At the ML-r2SCAN level, amorphous Hf0.4Al0.34Ga0.26O1.7 (remark: a learned potential made the glass) shows a static dielectric constant of 13.5. According to ML-r2SCAN, Nb2B3(110) (Cmcm) has an E_vac − E_F of 4.09 eV. At the ML model of the study of adsorption in HSE06+D4 (starting from r2SCAN's structures) level, zirconia(110) (P42/mnm) shows an energy of adsorption of hydrogen from D4-corrected HSE06 of 0.73 eV. At the ML-r2SCAN level, HfNb16Zn3Cu4 (R-3m) shows a modulus of elasticity in shear of 51 GPa. According to ML-r2SCAN+rVV10, C21H15FO (C2) has a modulus of elasticity in shear of 4.67 GPa. At the ML-r2SCAN level, Ge3BiSbPb2O14 (R3m) (remark: without LO-TO splitting) shows a highest phonon wavenumber at q = 0 (without LO–TO splitting) of 796 cm-1. At the ML-r2SCAN level, crystalline TaZrC2/amorphous HfO2, interfacial oxygen 2 nm⁻² (remark: a learned potential made the glass; this method failed a lab check) shows a metal gate effective work function of 5.04 eV. At the ML-r2SCANh level, La2Lu2MgZr2S11 (P4mm) shows a ΔE_f of -2.11 eV per atom.